Machine-learning estimates, not calculations

surrogate r²SCAN+rVV10 run on tetragonal zirconium dihydride (101) covered by hexagonal rhenium(10-11) finished: work of separation = 3.8 J/m2
surrogate r²SCAN+rVV10 run on bct indium(110) covered by cubic YZn(100) finished: work of separation = 2.3 J/m2
surrogate r²SCAN+rVV10 run on hexagonal chromium disilicide (10-10) covered by C49 hafnium digermanide (010) (remark: this method failed a lab check: work of separation) finished: work of separation = 3.3 J/m2
surrogate r²SCAN+rVV10 run on rhombohedral RbDyS2(0001) covered by wurtzite-stannite copper zinc silicon sulfide (010) finished: work of separation = 0.2 J/m2
surrogate r²SCAN+rVV10 run on t-ZrO2(100) covered by β-Li3Sb(100) finished: work of separation = 1.4 J/m2
surrogate r²SCAN+rVV10 run on cubic gallium phosphide (111)B covered by trigonal CaMg2As2(0001) finished: work of separation = 1.3 J/m2
surrogate r²SCAN+rVV10 run on orthorhombic chrome carbide (001) covered by hexagonal strontium(10-11) finished: work of separation = 1.9 J/m2
surrogate r²SCAN+rVV10 run on orthorhombic dinickel silicide (001) covered by B2 thorium monotelluride (111) finished: work of separation = 3.3 J/m2
surrogate r²SCAN+rVV10 run on cubic sodium chloride (100) covered by orthorhombic molybdenum diphosphide (111) (remark: this method failed a lab check: work of separation) finished: work of separation = 0.3 J/m2
surrogate r²SCAN+rVV10 run on rhombohedral CaGa2As2(10-14) covered by tetragonal titanium trialuminide (101) (remark: this method failed a lab check: work of separation) finished: work of separation = 1.8 J/m2
surrogate r²SCAN+rVV10 run on barium fluoride (111)–cobalt aluminide (110) interface (remark: this method failed a lab check: a work of adhesion's change between two substrates) finished: work of separation = 0.6 J/m2
surrogate r²SCAN+rVV10 run on cubic PdCu3(110) covered by hexagonal manganese bismuth (10-10) finished: work of separation = 2 J/m2
surrogate r²SCAN+rVV10 run on rhombohedral RbHoSe2(10-14) covered by rhombohedral Pd20Te7(11-20) (remark: this method failed a lab check: work of separation) finished: work of separation = 0.9 J/m2
surrogate r²SCAN+rVV10 run on trigonal actinium oxide (0001) covered by tetragonal cadmium diarsenide (100) finished: work of separation = 0.8 J/m2
surrogate r²SCAN+rVV10 run on B3 beryllium telluride (111)A covered by hexagonal hafnium diboride (0001) (remark: this method failed a lab check: work of separation) finished: work of separation = 2.6 J/m2
surrogate r²SCAN+rVV10 run on Pna21 ZnGeN2(100) on P-3m1 ZrSe2(0001) finished: work of separation = 0.5 J/m2
surrogate r²SCAN+rVV10 run on orthorhombic V2B3(010) covered by α-Ta(100) finished: work of separation = 4.9 J/m2
surrogate r²SCAN+rVV10 run on tetragonal TaRu(110) covered by cubic titanium nitride (100) finished: work of separation = 3.1 J/m2
surrogate r²SCAN+rVV10 run on rhombohedral copper aluminum oxide (01-12) covered by tetragonal cadmium tin phosphide (100) finished: work of separation = 0.6 J/m2
surrogate r²SCAN+rVV10 run on Cmcm CaAg(010) on P42/mnm RuO2(101) finished: work of separation = 2.3 J/m2
surrogate r²SCAN+rVV10 run on I4/mmm ZrH2(101) on Pnnm InS(100) (remark: this method failed a lab check: work of separation) finished: work of separation = 0.9 J/m2
surrogate r²SCAN+rVV10 run on α-Al(100) covered by cubic ytterbium(100) finished: work of separation = 1.9 J/m2
surrogate r²SCAN+rVV10 run on Imma BaAg2(011) on Im-3m Li(100) finished: work of separation = 0.9 J/m2
surrogate r²SCAN+rVV10 run on P2/c ScNbO4(110) on I4/mmm Ba2ZrS4(001) finished: work of separation = 0.8 J/m2
surrogate r²SCAN+rVV10 run on 4H-CdBr2(0001) covered by trigonal SrZn2P2(0001) finished: work of separation = 0.4 J/m2
surrogate r²SCAN+rVV10 run on Pm-3m MgAg(110) on P-3m1 SnS2(0001) (remark: this method failed a lab check: work of separation) finished: work of separation = 1.2 J/m2
surrogate r²SCAN+rVV10 run on trigonal cadmium metaarsenate (10-12) covered by fcc copper(100) (remark: this method failed a lab check: work of separation) finished: work of separation = 1.5 J/m2
surrogate r²SCAN+rVV10 run on face-centered cubic gold(111) covered by hcp erbium(0001) finished: work of separation = 3.6 J/m2
surrogate r²SCAN+rVV10 run on hexagonal Nb4AlC3(0001) covered by face-centered cubic nickel(111) finished: work of separation = 5.1 J/m2
surrogate r²SCAN+rVV10 run on Sr-terminated strontium zirconate (101)–Cu3Au(111) interface (remark: this method failed a lab check: a work of adhesion's change between two substrates) finished: work of separation = 1.3 J/m2
surrogate r²SCAN+rVV10 run on tetragonal BaZrN2(001) covered by rhombohedral trinickel diselenide (10-11) (remark: this method failed a lab check: work of separation) finished: work of separation = 1.3 J/m2
surrogate r²SCAN+rVV10 run on cubic cesium fluoride (110) covered by orthorhombic PtGeSe(010) finished: work of separation = 0.3 J/m2